Surrogate-model predictions

PdCoO2(01-12) grown on Nb2Se9(010) by ML-estimated r²SCAN+rVV10 (remark: this method failed a lab check: work of separation) → work per unit area to separate the interface into two free surfaces 0.94 J/m2
MnO2(110) grown on CdZnTe2(112) [zincblende (110)] by ML-estimated r²SCAN+rVV10 → work per unit area to separate the interface into two free surfaces 1.05 J/m2